Machine-learning estimates, not calculations

Within surrogate r2SCAN+rVV10, the bcc Mo(110)/cubic LaRu₂(110) interface is found to have an interface separation energy of 4.51 J/m^2.
the orthorhombic Y₃Ge₄(001)/hexagonal CdSe(101̄0) interface was studied in surrogate r2SCAN+rVV10 (remark: this method failed a lab check: work of separation), where its interface separation energy equals 1.02 J/m^2.